Estimated by a model fitted to DFT

α-SnO [P4/nmm], Sc on Sn's site next to interstitial Fe by surrogate HSE => binding energy of the complex (> 0 is attractive) for EF at the VBM 0.44 eV
2H-AlN, As_{N}–C_{N} complex by estimated HSE => binding energy of the complex (> 0 is attractive) for As_{N}⁺² + C_{N}⁺¹ -> (As_{N}-C_{N})⁺³ 1.74 eV
rutile (TiO2), Lu_{Ti}–Zr_{Ti} complex by surrogate HSE => binding energy of the complex (> 0 is attractive) for Lu_{Ti}⁺¹ + Zr_{Ti}⁰ -> (Lu_{Ti}-Zr_{Ti})⁺¹ -0.02 eV
orthorhombic HfO2 [Pca2_1], Lu_{Hf}–Zr_{Hf} complex by estimated HSE => binding energy of the complex (> 0 is attractive) for Lu_{Hf}⁰ + Zr_{Hf}⁰ -> (Lu_{Hf}-Zr_{Hf})⁰ -0.01 eV
4H-SiC, Sn_{C}–V_{Si} complex by estimated HSE => binding energy of the complex (> 0 is attractive) for EF at the CBM 3.69 eV
beta-Si3N4 [P6_3/m], Li_{Si}–P_{N} complex by ML-estimated HSE => binding energy of the complex (> 0 is attractive) for Li_{Si}⁰ + P_{N}⁺² -> (Li_{Si}-P_{N})⁺² 6.44 eV
β-Ga2O3, B_{Ga}–F_{O} complex by ML-estimated HSE => binding energy of the complex (> 0 is attractive) for EF at midgap 0.49 eV
HfZrO4 [Pc], F on O's site next to P on Zr's site, an ordered alloy by ML-estimated HSE => binding energy of the complex (> 0 is attractive) for F_{O}⁺¹ + P_{Zr}⁻³ -> (F_{O}-P_{Zr})⁻² 0.97 eV
tetragonal TiSrO3 [I4/mcm], F_{O}–Zn_{Ti} complex by ML-estimated HSE => binding energy of the complex (> 0 is attractive) for neutral defects 2.79 eV
α-Al2O3 [R-3c], Li on Al's site next to Y on Al's site by estimated HSE => binding energy of the complex (> 0 is attractive) for Li_{Al}⁰ + Y_{Al}⁰ -> (Li_{Al}-Y_{Al})⁰ 0.74 eV
InGaZnO4 [P2/m], Sc on Zn's site next to a vacancy of Ga, an ordered alloy by ML-predicted HSE => binding energy of the complex (> 0 is attractive) for Sc_{Zn}⁺¹ + V_{Ga}⁰ -> (Sc_{Zn}-V_{Ga})⁺¹ 0.26 eV
diamond-cubic Ge [Fd-3m], B_{Ge}–F_{i} complex by ML-HSE => binding energy of the complex (> 0 is attractive) for neutral defects 0.96 eV
m-ZrO2, N_{O}–W_{Zr} complex by estimated HSE => binding energy of the complex (> 0 is attractive) for N_{O}⁻¹ + W_{Zr}⁺² -> (N_{O}-W_{Zr})⁺¹ 1.28 eV
wurtzite GaN [P6_3mc], C_{N}–Ni_{i} complex by surrogate HSE => binding energy of the complex (> 0 is attractive) for C_{N}⁻¹ + Ni_{i}⁺¹ -> (C_{N}-Ni_{i})⁰ 1.03 eV
bixbyite In2O3 [Ia-3], Ba on In's site next to interstitial O by ML-HSE => binding energy of the complex (> 0 is attractive) for Ba_{In}⁻¹ + O_{i}⁰ -> (Ba_{In}-O_{i})⁻¹ 0.47 eV
α-quartz GeO2, Cl_{O}–Y_{Ge} complex by ML-estimated HSE => binding energy of the complex (> 0 is attractive) for Cl_{O}⁺¹ + Y_{Ge}⁺¹ -> (Cl_{O}-Y_{Ge})⁺² 0.68 eV
c-Si, Al_{Si}–Na_{i} complex by ML-HSE => binding energy of the complex (> 0 is attractive) for EF at the CBM 0.57 eV
alpha-quartz SiO2, Al_{Si}–O_{i} complex by estimated HSE => binding energy of the complex (> 0 is attractive) for neutral defects 1.67 eV
cubic C [Fd-3m], Te_{C}–H_{i} complex by ML-estimated HSE => binding energy of the complex (> 0 is attractive) for Te_{C}⁺² + H_{i}⁰ -> (Te_{C}-H_{i})⁺² 0.06 eV
3C-GaP, Be_{Ga}–Cd_{Ga} complex by ML-predicted HSE => binding energy of the complex (> 0 is attractive) for neutral defects -0.29 eV
cubic Y2O3 [Ia-3], Zn_{Y}–Mn_{i} complex by ML-HSE => binding energy of the complex (> 0 is attractive) for Zn_{Y}⁰ + Mn_{i}⁺³ -> (Zn_{Y}-Mn_{i})⁺³ 2.02 eV
orthorhombic Si2N2O [Cmc2_1], B_{Si}–Co_{i} complex by surrogate HSE => binding energy of the complex (> 0 is attractive) for B_{Si}⁻¹ + Co_{i}⁺¹ -> (B_{Si}-Co_{i})⁰ 1.42 eV